Properties predicted by machine learning for materials that may not exist

[ML-DD-RSH-CAM] KAl2SbO6 (No. 12), vacant O site (Va_O) (remark: further charges may be stable): transition level above valence band (+1/0) = 4.39 eV
[ML-r2SCAN+rVV10 with HSE06 band edges] Sr2GaAlSe5 (strontium gallium aluminum selenide) (No. 36), N-on-Se substitution (N_Se), in the growth that favours it most (remark: further charges may be stable): formation energy with Fermi level in mid gap = 2.59 eV
[ML-r2SCAN meta-GGA] non-crystalline cobalt-boron-phosphorus (63 at.% Co, 26 at.% B and 11 at.% P) (remark: a learned potential made the glass): density = 7.67 g/cm³
[ML-HSE06+SOC] ZnxCd1−xSe (x = 0.3125)/InxGa1−xP (x = 0.8125) heterojunction on a (110) InAs0.5P0.5 substrate (remark: this method failed a lab check): hole barrier from the first layer into the second = -0.50 eV